| crystal | symmetry | system | method | remark | result |
|---|---|---|---|---|---|
| Si0.68Zr0.32O2 glass | - | - | ML-r2SCAN+rVV10 | a learned potential made the glass | formation energy -3.15 eV/atom |
| CrInFe2Ag8Rh (001) surface | C2/m | - | ML-RPBE | - | adsorption energy of CH3 by RPBE 1.19 eV |
| C12H10BiCl3N2 | P-1 | - | ML-r2SCAN+rVV10 | - | hole mass 4.8 m_e |
| titanium monoxide (TiO) | Cmcm | (111) surface plane | an ML model of the study of adsorption in HSE06+D4 (starting from r2SCAN's structures) | - | adsorption energy of CO by HSE06+D4 -2.31 eV |
| La2Sn3 (101) surface | P4/mbm | - | ML-r2SCAN+rVV10 | - | surface energy 0.91 J/m² |
| RaAs12H12 | P31c | - | ML-DFT (r2SCAN) | - | static dielectric constant 6.23 |
| NaNb3Te4O16 | P21/m | - | ML-DFT (r2SCAN) | - | electronic permittivity by r2SCAN 4.80 |
| Li3B2S3O15 | P-1 | - | ML-DFT (r2SCAN) | - | hole mass 13.9 m_e |
| junction between InxGa1−xAs (x = 0.9375) and InxGa1−xSb (x = 0.1875) (substrate: GaSb(001)) | - | - | ML-HSE06 with spin–orbit coupling | this method failed a lab check | electron barrier from the first layer into the second 0.81 eV |
| ScNi2Ga on O-terminated diamond(111) | - | - | ML-DFT (r2SCAN) | - | interface energy -5.32 J/m² |
| Cu2In2Sn | Cmcm | - | ML-DFT (r2SCAN) | - | plasma frequency 6.71 eV |
| LiH(100)/La2Si2O7(001) stack | - | - | ML-r2SCAN+rVV10 with HSE06 band edges | - | valence offset (film less substrate) 2.50 eV |
| Cd-doped Pt at 700 K | - | - | ML-DFT (r2SCAN) | - | free energy of segregation to grain boundaries -0.20 eV |
| BaMgSe2 | R3 | - | ML-DFT (r2SCAN) | - | predicted band gap 2.73 eV |
| CaIn4O7 | C2/c | Ca_i migration, ion charge: 2, path: the easiest | ML-HSE06 on a learned potential's paths | - | migration barrier 0.88 eV |
| TlB2F9 | P-3m1 | (10-13) surface, from the bulk band edges | ML-r2SCAN+U | - | ionization energy 11.02 eV |
| KMgCl3·6H2O | C2/c | neutral H vacancy, H-rich | ML-DFT (r2SCAN) | - | formation energy 2.76 eV |
| K3AlSe3 | P21/c | (010) surface, from the bulk band edges | ML-r2SCAN+rVV10 | - | ionization energy 3.93 eV |
| Ca2N/ML BiOBr | - | - | ML-r2SCAN+rVV10 with HSE06 band edges | this method failed a lab check | electron barrier -0.67 eV |
| Y4Zr2CN4O6 | C2/c | - | ML-hybrid DFT (HSE06) | - | predicted band gap 3.85 eV |
| BaSc2Re2SnO13 | P-1 | - | ML-hybrid DFT (HSE06) | - | predicted band gap 3.98 eV |
| Ta2B3Si (11-23) surface | P63/mmc | - | ML-DFT (r2SCAN) | - | surface energy 2.05 J/m² |
| Al3Ca/SiO2 interface | - | - | ML-DFT (r2SCAN) | a learned potential made the glass; this method failed a lab check | effective work function 3.13 eV |
| TaMnB4 (11-21) surface | P6/mmm | - | ML-DFT (r2SCAN) | - | work function 4.58 eV |
| Nb3Sn on Si(001) | - | - | ML-DFT (r2SCAN) | - | interface energy 0.50 J/m² |
| MgSnAs2 | I-42d | substitutional carbon on the arsenic site | ML-hybrid DFT (HSE06) | further charges may be stable | transition level above valence band (0/-1) 0.05 eV |
| WCo8 (110) surface | I4/mmm | - | ML-DFT (r2SCAN) | - | work function 4.86 eV |
| Cd2Si3Se6S2 | P2 | neutral vacancy on the sulfur sublattice, S-rich | ML-r2SCAN+rVV10 | - | formation energy 2.45 eV |
| Cs3ZnI5 | Pnma | - | ML-r2SCAN+rVV10 | - | electron effective mass 0.55 electron masses |
| Dy2O3(110) with a TiC(100) overlayer | - | - | ML-r2SCAN+rVV10 with HSE06 band edges | this method failed a lab check; 4f levels left out | electron barrier 2.34 eV |
| Sc2Ti2O7 (111) surface | C2/m | from the bulk band edges | ML-DFT (r2SCAN) | - | ionization energy 7.04 eV |
| Y4Mg2ZrTiO12 | P-1 | - | ML-hybrid DFT (HSE06) | - | predicted band gap 4.99 eV |